Machine-learning estimates, not calculations

compound, method, remark, work of separation [J/m²]
MoSi₂(110)/SrGa₂Te₄(110) stack, ML-r2SCAN+rVV10, this method failed a lab check: work of separation, 1.2